Estimated by a model fitted to DFT

| Formula | Space group | System | Theory | Result |
|---|---|---|---|---|
| zircon, ZrSiO4 | - | As-on-O substitution paired with B at a site normally held by Zr at nearest-neighbour distance | ML-predicted HSE06 | binding energy in the neutral charge state 4.18 eV |
| rutile TiO2 | - | Ga_Ti substitutional defect and a single Fe interstitial on neighbouring sites | surrogate HSE06 | charge-neutral pair binding energy 3.1 eV |
| silicon | - | Bi on Si's site next to interstitial Li | ML-estimated HSE06 | binding energy, neutral complex from neutral partners 0.18 eV |
| zinc-blende GaAs | - | O_As-Cu_i pair | estimated HSE06 | pair binding energy (O_As(-1) + Cu_i(+1) → O_As–Cu_i(0)) 1.06 eV |
| monoclinic ZrO2 | - | first-neighbour pair formed by a single Cu atom replacing Zr and interstitial Be | estimated HSE06 | binding energy of the complex formed via Cu_Zr(-3) + Be_i(+2) → Cu_Zr–Be_i(-1) 2.64 eV |
| α-quartz SiO2 | - | nearest-neighbor pair of an iron atom occupying a silicon site and an Al_Si substitution | ML-predicted HSE06 | binding energy associated with Al_Si(0) + Fe_Si(+1) → Al_Si–Fe_Si(+1) 0.57 eV |
| 3C-SiC | F-43m | Ge on Si's site next to interstitial Li | estimated HSE06 | binding energy of the +1 complex 0.07 eV |
| α-Al2O3 | - | P on Al's site next to W on Al's site | surrogate HSE06 | pair binding energy (P_Al(-2) + W_Al(-2) → P_Al–W_Al(-4)) 1.27 eV |
| beta-Ga2O3 | C2/m | complex of substitutional Ga on the O site and substitutional I on the O site at nearest-neighbour separation | estimated HSE06 | fixed-charge binding energy (q = +6) -0.84 eV |
| w-AlN | - | chlorine atom occupying a nitrogen site next to a titanium atom occupying an aluminum site | ML-estimated HSE06 | binding energy of the pair in charge state -1 1.07 eV |
| alpha-GaN | - | Be atom at an interstitial site beside Ta at a Ga site | estimated HSE06 | binding energy (positive if they attract) (Ta_Ga(0) + Be_i(+2) → Ta_Ga–Be_i(+2)) 0.53 eV |
| monoclinic HfO2 | - | O atom at an interstitial site beside a Be interstitial | ML-estimated HSE06 | binding energy of the pair in charge state +2 0.2 eV |